Estimates for ideal, clean interfaces

Formula & Theory & Remark & Result \\
\hline
MAX-phase Ti$_{2}$GaN (0001)/tetragonal CoPt (101) stack & surrogate r²SCAN+rVV10 & - & ideal work of separation (W$_{sep}$) 5.39 J m⁻² \\
Cmcm ScGe(001) on P-3m1 Ag2F(10-10) & surrogate r²SCAN+rVV10 & - & ideal work of separation (W$_{sep}$) 2.54 J m⁻² \\
rhombohedral Bi$_{2}$Te$_{3}$ (0001)/monoclinic Cu$_{2}$SiS$_{3}$ (010) stack & surrogate r²SCAN+rVV10 & - & ideal work of separation (W$_{sep}$) 0.26 J m⁻² \\
Pt$_{3}$Sn (111) coating on Al-terminated Ti$_{3}$AlC$_{2}$ (0001) & surrogate r²SCAN+rVV10 & this method has passed no lab check, and failed one on pairs that react & separation work 3.75 J m⁻² \\
tetragonal Ta$_{2}$Se (001)/cubic LaH$_{2}$ (111) stack & surrogate r²SCAN+rVV10 & - & ideal work of separation (W$_{sep}$) 1.15 J m⁻² \\
Pm-3m Fe4N(100) on P-3m1 MgO2H2(0001) & surrogate r²SCAN+rVV10 & this method failed a lab check: work of separation & ideal work of separation (W$_{sep}$) 0.34 J m⁻² \\
cubic RuAl (111)/monoclinic NdCuS$_{2}$ (001) stack & surrogate r²SCAN+rVV10 & this method failed a lab check: work of separation & ideal work of separation (W$_{sep}$) 2.49 J m⁻² \\
tetragonal Bi$_{2}$O$_{2}$Se (103)/trigonal MgBe$_{2}$N$_{2}$ (0001) stack & surrogate r²SCAN+rVV10 & - & ideal work of separation (W$_{sep}$) 0.76 J m⁻² \\
hexagonal La (0001)/hexagonal Na$_{3}$P (0001) stack & surrogate r²SCAN+rVV10 & this method failed a lab check: work of separation & ideal work of separation (W$_{sep}$) 0.88 J m⁻² \\
face-centered cubic Rh (100)/face-centered cubic Pt (100) stack & surrogate r²SCAN+rVV10 & - & ideal work of separation (W$_{sep}$) 5.55 J m⁻² \\
SiO$_{2}$ (001) (I-42d)/cubic Cu$_{3}$NbS$_{4}$ (100) stack & surrogate r²SCAN+rVV10 & - & ideal work of separation (W$_{sep}$) 0.78 J m⁻² \\
fcc Cu (111)/cubic C (100) stack & surrogate r²SCAN+rVV10 & this method failed a lab check: work of separation & ideal work of separation (W$_{sep}$) 3.09 J m⁻² \\
Sr(001) on CoSi2(110) (fluorite structure) & surrogate r²SCAN+rVV10 & this method has passed no lab check, and failed one on pairs that react & separation work 1.88 J m⁻² \\
Ir (001) coating on MoN (0001) & surrogate r²SCAN+rVV10 & this method has passed no lab check, and failed one on pairs that react & separation work 3.97 J m⁻² \\
orthorhombic Sr$_{2}$SnS$_{4}$ (010)/orthorhombic PbBi$_{2}$S$_{4}$ (001) stack & surrogate r²SCAN+rVV10 & - & ideal work of separation (W$_{sep}$) 0.49 J m⁻² \\
hexagonal Mg (10-10)/chalcopyrite CaGeN$_{2}$ (110) stack & surrogate r²SCAN+rVV10 & this method failed a lab check: work of separation & ideal work of separation (W$_{sep}$) 1.33 J m⁻² \\